Approximate values from a learned model for possibly hypothetical materials

We ran ML-r²SCAN+rVV10 on Fm-3m VN(100) on F-43m ZnS(100) and found that its shortest distance across the interface is 2.02 Å.
We ran ML-r2SCAN on MnSiFeBi [F-43m] and found that its atomic volume is 17.1 Å³/atom.
We ran ML-r²SCAN+rVV10 with HSE06 band edges on a cubic Cs$_{2}$SnCl$_{6}$ (100)/monoclinic Al$_{2}$O$_{3}$ (100) stack and found that its ΔE$_{c}$ (film relative to the substrate) is -2.24 eV.
When KO$_{4}$TeTl [I4mm, no. 107] is calculated with ML-r²SCAN shifted to the HSE06 gap, the long-wavelength birefringence is 0.059.
We ran ML-r2SCAN on Fe$_{2}$Si$_{13}$TiYb$_{8}$ [R$\bar{3}$m, no. 166] and found that its abs. cross section per particle volume (small sphere in water, 400–700 nm) is 13.7 μm²/μm³.
We ran ML-r2SCAN on Ga$_{2}$Hf$_{3}$Ir [P$\bar{3}$m1, no. 164] and found that its abs. cross section per particle volume (small sphere in water, 700–1350 nm) is 4.69 μm²/μm³.
When MgSe [R3m, no. 160] is calculated with ML-r²SCAN+rVV10, the highest longitudinal-optic mode frequency at the Brillouin zone centre is 351 1/cm.
We ran ML-r2SCAN on MoRu$_{3}$ [P6$_{3}$/mmc, no. 194] and found that its Debye temperature is 525 K.